{"compound": "Cu2NiF6", "space_group": "#136", "method": "ML-r²SCAN+U", "remark": "without LO-TO splitting", "top optical phonon [cm⁻¹]": 532}
{"compound": "CsMgCl3", "space_group": "Pnma", "method": "ML-r²SCAN+rVV10", "remark": "without LO-TO splitting", "top optical phonon [cm⁻¹]": 329}
{"compound": "lithium strontium aluminum fluoride (LiSrAlF6)", "space_group": "#163", "method": "ML-DFT-r2SCAN", "remark": "without LO-TO splitting", "top optical phonon [cm⁻¹]": 655}
{"compound": "silver titanate (Ag2TiO3)", "space_group": "#63", "method": "ML-r²SCAN+U", "remark": "without LO-TO splitting", "top optical phonon [cm⁻¹]": 788}